All values below are estimates from a machine-learned model of what the named method would give, not calculations or measurements. Some random noise has been added.

Going by ML-estimated r2SCAN, the work of separation for CuPd(110) in contact with X1 oxyorthosilicate-type La2SiO5(-101) across an interface containing 1.4e15 O atoms per square centimetre (remark: not checked against measurements) should be 1.10 J/m2.
For a system consisting of interstitial Cu trapped by the vacancy-dopant cluster B2V in germanium (remark: all defects neutral), the ML-estimated HSE06 interstitial trapping energy is 3.2 eV.
Based on ML-estimated r2SCAN+rVV10, the relaxed separation energy per unit area for the Rh(001)/MgGa2O4(001) (spinel structure) junction incorporating S at 0.90 monolayer coverage (remark: this method failed a lab check: a work of adhesion's change between two substrates) is estimated at 0.46 J/m2.
Turning to the Ni_Sc substitutional defect as a nearest neighbour of the B interstitial in bixbyite Sc2O3, the ML-estimated HSE06 pairing energy (isolated neutral defects minus neutral pair, positive if bound) amounts to 4.2 eV.
Going by ML-estimated r2SCAN, the interfacial work of separation for the Au(111)/RhSi(001) (FeSi structure) interface after the addition of F at a dose of 6.4e14 cm^-2 (remark: not checked against measurements) should be about 0.1 J/m2.
Property: work of separation (relaxed, with the impurity staying on whichever surface gives the lower energy); system: an interface holding H impurities at 1.4e15 cm⁻² between Be(0001) and rutile-type MgF2(101) (remark: not checked against measurements); ML-estimated r2SCAN value: 0.2 J/m2.
Using ML-estimated HSE06, we find that the defect-pair binding energy (all species neutral, positive for attraction) for a defect pair in bulk hexagonal BN with one Mg atom in place of a host B atom next to substitutional Sb on the B site is 4.6 eV.
With ML-estimated HSE06, the pair binding strength (energy by which the neutral pair lies below its separate neutral constituents) for interstitial H and Cu on the Si sublattice on neighbouring sites in SiGe, ordered as zinc blende (the real alloy is random) is 1.61 eV.
